Q: What does ML-r2SCAN+rVV10 with HSE06 band edges give for PbO (001) with a Cu (111) overlayer?
A: The n-SBH is 0.68 eV.

Q: What does ML-r2SCAN and r2SCAN+rVV10 give for NbTl₂KS₄ [Pmn2₁]?
A: The static dielectric constant is 13.4.

Q: What does ML-r2SCAN+rVV10 with HSE06 band edges give for CdZnTe₂ (001) [zincblende (100)] covered by KBr (100), fit 2?
A: The VBM of KBr relative to CdZnTe₂ is -2.56 eV.

Task: estimate the ML-r²SCAN result for In₂Zn₂O₅ [R3m].
Answer: elastic shear modulus 46.8 GPa

Task: estimate the ML-r²SCAN result for RbPuAsO6 [Imma].
Answer: formation energy -2.14 eV atom⁻¹

Q: What does ML-r²SCAN give for the (101) surface of LaPtAu [Imm2]?
A: The work function is 3.35 eV.

Task: estimate the ML-r2SCAN+rVV10 result for O-terminated PdCoO₂ (0001) with a Ba (110) overlayer (remark: this method failed a lab check).
Answer: ideal work of separation (W_sep) 3.49 J m-2

Task: estimate the ML-r²SCAN result for Au₃Sc₂Na₁₀ [P6₃/mcm].
Answer: K_0 16.6 GPa